Estimated by a model fitted to DFT

* P63/mcm Nb5N6(10-12)/Pm-3m TbZn(110) interface: ML-estimated r²SCAN+rVV10 work of separation 2.77 J/m²
* P63/mcm Ti5Si3(10-10) on R-3m NaHF2(01-12): ML-estimated r²SCAN+rVV10 (remark: this method failed a lab check: work of separation) work of separation 1.1 J/m²
* R-3m Bi(01-12)/Pm-3m YMg(111) interface: ML-estimated r²SCAN+rVV10 work of separation 2.2 J/m²
* Pm-3m SrHg(100)/R-3 La4Ti3O12(10-14) interface: ML-estimated r²SCAN+rVV10 (remark: this method failed a lab check: work of separation) work of separation 1.02 J/m²
* Sr(001) on BaO-ended BaTiO3(001) (cubic perovskite structure): ML-estimated r²SCAN+rVV10 (remark: this method failed a lab check: a work of adhesion's change between two substrates) work of separation 0.42 J/m²
* Fm-3m Co(100)/C2/c Cu6Sn5(100) interface: ML-estimated r²SCAN+rVV10 work of separation 2.85 J/m²
* I41md TaP(101)/Fm-3m NaI(100) interface: ML-estimated r²SCAN+rVV10 (remark: this method failed a lab check: work of separation) work of separation 0.44 J/m²
* C2/m TaTe2(20-1)/F-43m DyNiSb(110) interface: ML-estimated r²SCAN+rVV10 (remark: this method failed a lab check: work of separation) work of separation 1.02 J/m²
* P-421c Pd4S(100)/I4/mmm Y2BiO2(101) interface: ML-estimated r²SCAN+rVV10 work of separation 1.99 J/m²
* P-3m1 Sc2C(01-11)/P63/mmc Hf(10-10) interface: ML-estimated r²SCAN+rVV10 work of separation 2.8 J/m²
* P21/c Pd7Se2(001) on I4/mmm NbGa3(112): ML-estimated r²SCAN+rVV10 work of separation 2.93 J/m²
* Immm LiC(101) on R-3c GaBO3(10-11): ML-estimated r²SCAN+rVV10 work of separation 0.81 J/m²
* Pm-3m LaCd(100)/C2/m Gd3BiO3(001) interface: ML-estimated r²SCAN+rVV10 (remark: this method failed a lab check: work of separation) work of separation 2.16 J/m²
* Fm-3m CdO(100) on P2/c MgWO4(010): ML-estimated r²SCAN+rVV10 work of separation 1.03 J/m²
* P42/mnm MoO2(001) on Pnma NiGe(001): ML-estimated r²SCAN+rVV10 work of separation 1.48 J/m²
* Pm-3m HoTl(110) on R-3m RbTbSe2(10-14): ML-estimated r²SCAN+rVV10 (remark: this method failed a lab check: work of separation) work of separation 0.84 J/m²
* AlF3(11−20) with a Be(0001) overlayer: ML-estimated r²SCAN+rVV10 (remark: this method failed a lab check: a work of adhesion's change between two substrates) work of separation 0.18 J/m²
* Cmcm CaTi2O4(001)/Pm-3m YbIn(110) interface: ML-estimated r²SCAN+rVV10 work of separation 1.58 J/m²
* F-43m InP(110) on P63/mmc WS2(0001): ML-estimated r²SCAN+rVV10 work of separation 0.24 J/m²
* Pbcn FeAl3Si2(001)/Pm-3m NbO(100) interface: ML-estimated r²SCAN+rVV10 work of separation 3.75 J/m²
* R-3m Sb(0001)/Fd-3m ZrW2(110) interface: ML-estimated r²SCAN+rVV10 work of separation 2.69 J/m²
* I4/mcm W5Si3(110)/P-3m1 Hf2N2S(0001) interface: ML-estimated r²SCAN+rVV10 (remark: this method failed a lab check: work of separation) work of separation 2.33 J/m²
* Cmcm Pd3S(110)/Pm-3m LaSn3(100) interface: ML-estimated r²SCAN+rVV10 work of separation 2.84 J/m²
* R-3m Y2C(10-14)/P63/mmc Ho(10-10) interface: ML-estimated r²SCAN+rVV10 work of separation 1.86 J/m²
* Fm-3m VN(100)/Fd-3m Bi2Ru2O7(100) interface: ML-estimated r²SCAN+rVV10 work of separation 1.44 J/m²
* P-6m2 LiPd(0001) on P4/mcc NbTe4(100): ML-estimated r²SCAN+rVV10 work of separation 1.73 J/m²
* Pnnm OsAs2(101)/Pm-3m CsAu(100) interface: ML-estimated r²SCAN+rVV10 work of separation 1.08 J/m²
* P63/mmc Ru(10-10) on Pm-3m MgAu(100): ML-estimated r²SCAN+rVV10 work of separation 3.31 J/m²
* P63/mmc Zr2InN(0001)/P63mc ZnO(0001)A interface: ML-estimated r²SCAN+rVV10 (remark: this method failed a lab check: work of separation) work of separation 4.02 J/m²
* Pm-3m LaCd(110)/F-43m GaAs(110) interface: ML-estimated r²SCAN+rVV10 (remark: this method failed a lab check: work of separation) work of separation 1.9 J/m²
* F-43m LiAlSi(110)/I-42d SiO2(100) interface: ML-estimated r²SCAN+rVV10 work of separation 1.89 J/m²
* Pnma NiGe(101) on P63/mmc Zn(0001): ML-estimated r²SCAN+rVV10 work of separation 2.03 J/m²